A fitted model's guesses for materials that may not exist (not calculations):

Calculations on hexagonal Fe₉LaPd (P6₃/mmc) with ML-r2SCAN yield a mean ε2 over 800–2500 nm (interband only, no Drude term) of 44.

With ML-r2SCAN, we obtain for monoclinic C₃P₃Sc₂V₄ (C2/c) a mean ε2 over 800–2500 nm (interband only, no Drude term) of 35.